Crystal; Space group; System; Theory; Remark; Result
CeBeSbN; P4/nmm; -; ML-DFT (r2SCAN); -; predicted VBM–CBM gap 0.04 eV
monoclinic C₆H₈Mn₃O₁₀P₂; No. 14; point defect Oᵢ; ML-r²SCAN with HSE06 band edges; further charges may be stable; charge-state transition level (1+/0) referenced to the VBM 0.61 eV
orthorhombic Ti₂TaC₃(150) slab; No. 71; -; ML-DFT (r2SCAN); -; E_vac − EF 3.82 eV
amorphous 60In₂O₃–33.3HfO₂–6.7Al₂O₃ (mol%); -; -; ML-r²SCAN+rVV10; a learned potential made the glass; E 116 GPa